Lu$_2$Ni$_3$Y$_6$ in Cmmm, #65 by ML-r²SCAN => mean interband ε2 from 800 to 2500 nm 37.0
ScGa35Ni19Sn3 in P1 by ML-r²SCAN => mean interband ε2 from 800 to 2500 nm 47.9
Sc$_8$As$_3$PS$_4$ in Pmmm, #47 by ML-r²SCAN => mean interband ε2 from 800 to 2500 nm 2.6
Sr$_6$MgSb in I4/mmm, #139 by ML-r²SCAN => mean interband ε2 from 800 to 2500 nm 23.8
Cu$_2$Ag$_2$Au$_5$ in C2/m, #12 by ML-r²SCAN => mean interband ε2 from 800 to 2500 nm 24.5
Sm$_4$RuIr in P4/mmm, #123 by ML-r²SCAN => mean interband ε2 from 800 to 2500 nm 34.7
Co$_4$CuGe in Cmmm, #65 by ML-r²SCAN => mean interband ε2 from 800 to 2500 nm 38.0
Pd4Zn8In in Pmm2 by ML-r²SCAN => mean interband ε2 from 800 to 2500 nm 44.7
GaSi$_9$W$_3$ in P$\bar{4}$2$_1$m, #113 by ML-r²SCAN => mean interband ε2 from 800 to 2500 nm 11.5
CaGa$_2$Si$_9$Ni$_4$Pd in I4/mmm, #139 by ML-r²SCAN => mean interband ε2 from 800 to 2500 nm 34.8
ZrAlSi$_2$Pd$_4$ in R$\bar{3}$, #148 by ML-r²SCAN => mean interband ε2 from 800 to 2500 nm 25.7
Na$_4$Hf$_{23}$ in Pm$\bar{3}$n, #223 by ML-r²SCAN => mean interband ε2 from 800 to 2500 nm 42.2